Estimates from a network trained on simulations for real and hypothetical materials:

Al₂BiSb [#26], Sb-site vacancy | ML-r²SCAN+rVV10 with HSE06 band edges (remark: further charges may be stable) | transition level above valence band (0/-1): 0.43 eV
bilayer InGeSe | ML-r²SCAN+rVV10 (remark: this method failed a lab check) | work of separation: 0.252 J/m²
C₁₀H₈N₂O₅ [#46] | ML-r²SCAN+rVV10 | estimated band gap: 2.27 eV
K4BeS3 [P-4m2] | ML-HSEsol | estimated band gap: 3.33 eV
V₄Mn₂N [#227], neutral Mn-site vacancy, Mn-rich | ML-r2SCAN meta-GGA | formation energy: 1.98 eV
Mo(110) coating on SrMoO₄(112) (scheelite structure) | ML-r²SCAN+rVV10 with HSE06 band edges | electron barrier: 0.79 eV
MoTe₂ monolayer supported on Ag(100) | ML-r²SCAN+rVV10 | unrelaxed work of separation: 0.79 J/m²
amorphous Si57Y24B19 oxynitride with 60% N | ML-r2SCAN meta-GGA (remark: a learned potential made the glass) | static dielectric constant: 10.2
GeCa2 [Fdd2], Ga on Ge's site | ML-r²SCAN+rVV10 with HSE06 band edges (remark: further charges may be stable) | transition level above valence band (0/-1): 0.36 eV
BiOsS₁₄Te₂₄ [#87] | ML-r²SCAN+rVV10 | estimated band gap: 0.10 eV
tetragonal trinickel phosphide | ML-r2SCAN meta-GGA | phonon-limited resistivity at 300 K: 35.6 μΩ cm
fcc gold, dilute-limit La incorporation | ML-r2SCAN meta-GGA | heat of solution from its element: -2.16 eV
Cr₅S₈ [#12] | ML-r²SCAN+rVV10 | bulk modulus: 70 GPa
Ni₆B₂P [#71], Ni–P antisite pair, charge: 0 | ML-r2SCAN meta-GGA | energy to exchange two nearby atoms: 2.25 eV
C₁₈H₂₈CoN₆S₁₂ [#2] | ML-r²SCAN+rVV10 | electron effective mass: 13.3 electron masses
La₀.₈Zr₀.₂O₁.₆/InP stack | ML-r²SCAN with hybrid band edges (remark: a learned potential made the glass; this method failed a lab check) | electron barrier: 2.56 eV